Estimated by a model fitted to DFT

{"formula": "hexagonal NbB2 (10-11) grown on tetragonal Si3Ge (112) [diamond structure (110)]", "xc": "ML-r2SCAN+rVV10", "remark": "this method failed a lab check: work of separation", "interfacial work of separation [J/m^2]": 2.23}
{"formula": "monoclinic TaSb2 (20-1) grown on c-BN (100)", "xc": "ML-r2SCAN+rVV10", "remark": "this method failed a lab check: work of separation", "interfacial work of separation [J/m^2]": 0.92}
{"formula": "orthorhombic SrSnO3 (010) grown on cubic LiBr (110)", "xc": "ML-r2SCAN+rVV10", "interfacial work of separation [J/m^2]": 1.03}
{"formula": "tetragonal Mo5Si3 (100) grown on monoclinic ZnWO4 (010)", "xc": "ML-r2SCAN+rVV10", "remark": "this method failed a lab check: work of separation", "interfacial work of separation [J/m^2]": 1.37}
{"formula": "Pnma Bi2S3(100) on Pm-3m PbTiO3(100)", "xc": "ML-r2SCAN+rVV10", "interfacial work of separation [J/m^2]": 0.51}
{"formula": "CsCl-type HoHg (110) grown on rhombohedral Ba3W2O9 (01-12)", "xc": "ML-r2SCAN+rVV10", "remark": "this method failed a lab check: work of separation", "interfacial work of separation [J/m^2]": 1.45}
{"formula": "γ′-Cu3Al (021) grown on rhombohedral Pt3Te4 (0001)", "xc": "ML-r2SCAN+rVV10", "interfacial work of separation [J/m^2]": 1.14}
{"formula": "hexagonal MoN (10-10) grown on orthorhombic OsP2 (101)", "xc": "ML-r2SCAN+rVV10", "remark": "this method failed a lab check: work of separation", "interfacial work of separation [J/m^2]": 3.24}
{"formula": "orthorhombic Rb2PtS2 (011) grown on tetragonal LaOF (101)", "xc": "ML-r2SCAN+rVV10", "interfacial work of separation [J/m^2]": 0.39}
{"formula": "hexagonal AuSn (10-10) grown on tetragonal VNi3 (101)", "xc": "ML-r2SCAN+rVV10", "interfacial work of separation [J/m^2]": 3.18}
{"formula": "tetragonal Cu2ZnGeS4 (110) grown on cubic RbCl (110)", "xc": "ML-r2SCAN+rVV10", "interfacial work of separation [J/m^2]": 0.38}
{"formula": "Fd-3m LuRh2(110) on Pnma YAlO3(100)", "xc": "ML-r2SCAN+rVV10", "remark": "this method failed a lab check: work of separation", "interfacial work of separation [J/m^2]": 2.18}
{"formula": "cubic Si (100) grown on orthorhombic BaZnF4 (110)", "xc": "ML-r2SCAN+rVV10", "interfacial work of separation [J/m^2]": 1.25}
{"formula": "hexagonal Ru (10-10) grown on hexagonal Na3Sb (0001)", "xc": "ML-r2SCAN+rVV10", "remark": "this method failed a lab check: work of separation", "interfacial work of separation [J/m^2]": 1.48}
{"formula": "R-3m RbTbS2(10-14) on P-3m1 CaI2(0001)", "xc": "ML-r2SCAN+rVV10", "interfacial work of separation [J/m^2]": 0.21}
{"formula": "cubic ScAs (100) grown on tetragonal TiAl3 (001)", "xc": "ML-r2SCAN+rVV10", "interfacial work of separation [J/m^2]": 2.51}
{"formula": "hexagonal TaB2 (10-12) grown on cubic YH2 (111)", "xc": "ML-r2SCAN+rVV10", "interfacial work of separation [J/m^2]": 2.45}
{"formula": "cubic SrCl2 (110) grown on cubic Ag2O (100)", "xc": "ML-r2SCAN+rVV10", "interfacial work of separation [J/m^2]": 1}
{"formula": "rutile RuO2 (100) grown on cubic LuS (100)", "xc": "ML-r2SCAN+rVV10", "interfacial work of separation [J/m^2]": 3.54}
{"formula": "trigonal Ti2O (10-10) grown on monoclinic TaTe2 (20-1)", "xc": "ML-r2SCAN+rVV10", "interfacial work of separation [J/m^2]": 2.13}
{"formula": "cubic TiN (100) grown on cubic RbAu (100)", "xc": "ML-r2SCAN+rVV10", "remark": "this method failed a lab check: work of separation", "interfacial work of separation [J/m^2]": 0.72}
{"formula": "tetragonal HfO2 (001) grown on cubic CdSe (110)", "xc": "ML-r2SCAN+rVV10", "interfacial work of separation [J/m^2]": 0.56}
{"formula": "Pd(001) on Y2Si2O7(110) (thortveitite structure)", "xc": "ML-r2SCAN+rVV10", "remark": "this method failed a lab check: a work of adhesion's change between two substrates", "interfacial work of separation [J/m^2]": 1.16}
{"formula": "orthorhombic CaZrO3 (100) grown on tetragonal CuBSe2 (101)", "xc": "ML-r2SCAN+rVV10", "interfacial work of separation [J/m^2]": 1.07}
{"formula": "Mn5Si3-type Y5Si3 (10-10) grown on cubic VH2 (111)", "xc": "ML-r2SCAN+rVV10", "interfacial work of separation [J/m^2]": 2.19}
{"formula": "monoclinic CoGe (001) grown on hexagonal TaB2 (0001)", "xc": "ML-r2SCAN+rVV10", "interfacial work of separation [J/m^2]": 4.33}
{"formula": "fcc Pt (111) grown on rhombohedral AgScO2 (0001)", "xc": "ML-r2SCAN+rVV10", "remark": "this method failed a lab check: work of separation", "interfacial work of separation [J/m^2]": 1.91}
{"formula": "fcc Cu (110) grown on fcc Ag (111)", "xc": "ML-r2SCAN+rVV10", "interfacial work of separation [J/m^2]": 2.68}
{"formula": "Re (0001) deposited on Ta2O5 (100) (B-type pentoxide structure)", "xc": "ML-r2SCAN+rVV10", "remark": "this method failed a lab check: a work of adhesion's change between two substrates", "interfacial work of separation [J/m^2]": 1.3}
{"formula": "Im-3m Li(110) on Pm-3m YPt3(110)", "xc": "ML-r2SCAN+rVV10", "interfacial work of separation [J/m^2]": 3.41}
{"formula": "tetragonal Si3Ge (110) [diamond structure (100)] grown on tetragonal Bi2OS2 (001)", "xc": "ML-r2SCAN+rVV10", "interfacial work of separation [J/m^2]": 1.21}
{"formula": "tetragonal Nb3B2 (111) grown on hexagonal TiSe (10-10)", "xc": "ML-r2SCAN+rVV10", "interfacial work of separation [J/m^2]": 2.83}